Predictions of a model fitted to DFT for materials that may not exist.

monoclinic Sc3Fe3Ga2Si (#12) / ML-r2SCAN / compression modulus: 104 GPa
IrS2 (P-3m1) / ML-r2SCAN / compression modulus: 59 GPa
orthorhombic Ba2ZnIn4Cu (#63) / ML-r2SCAN / compression modulus: 40.3 GPa
Hf3Al3B5 (P63/mmc) / ML-r2SCAN / compression modulus: 178 GPa
AcAg2O4 (C2/c) / ML-r2SCAN / compression modulus: 125 GPa
rhombohedral Zr6Ru16Si7 (#166) / ML-r2SCAN / compression modulus: 229 GPa
hexagonal Zr6CoBi2 (#189) / ML-r2SCAN / compression modulus: 111 GPa
GdAg9Au17 (Cm) / ML-r2SCAN / compression modulus: 127 GPa
monoclinic YThAsSe2 (#11) / ML-r2SCAN+rVV10 / compression modulus: 57 GPa
Fe3In2Cu (P4/mmm) / ML-r2SCAN / compression modulus: 119 GPa
tetragonal ScMnZn8Rh (#79) / ML-PBEsol / compression modulus: 113 GPa
KNdTeSe (R3m) / ML-r2SCAN+rVV10 / compression modulus: 34.6 GPa